{"formula": "Zn3Sn in contact with a-HfO2", "xc": "ML-r²SCAN", "remark": "a learned potential made the glass", "work of adhesion Wad for rigid separation [J/m²]": 0.7}
{"formula": "crystalline Nb3Pt in contact with a-Al2O3", "xc": "ML-r²SCAN", "remark": "a learned potential made the glass", "work of adhesion Wad for rigid separation [J/m²]": 3.0}